These calculated values have been blurred a little, so none is exact

Task: estimate the approximate HSE06 hybrid DFT result for a Ga–Fe defect pair (Ga_i–Fe_Ga) in GaN (remark: Fe_Ga–Ga_i(+3) has rearranged away from the named sites; Fe_Ga–Ga_i(+2) has rearranged away from the named sites).
Answer: charge-state transition level (+3/+2) under the CBM 2.79 eV

Q: What does approximate HSE06 hybrid DFT give for Ga on Si's site next to Sb on Si's site in zinc-blende SiGe (F-43m) (an ordered alloy)?
A: The complex binding energy (positive = bound) for EF at the CBM is 0.71 eV.

Task: estimate the approximate HSE06 hybrid DFT result for a Sr–Si defect pair (Sr_Hf–Si_Hf) in monoclinic HfO2 (remark: the host may rearrange around Si_Hf–Sr_Hf(+1); a lower state of Si_Hf–Sr_Hf(+1) may be missing; the host may rearrange around Sr_Hf(+2)).
Answer: complex binding energy (positive = bound) for Fermi level at the host's own trapped hole's level 1.07 eV

Q: What does approximate r2SCAN meta-GGA give for P interstitial migration in ZnTe (charge state -1) (remark: The final single points moved r2SCAN's barrier by -0.15 eV, so it depends on the k-points, or on which electronic state a run finds)?
A: The migration energy along at least the [1 0 -1] direction is 0.89 eV.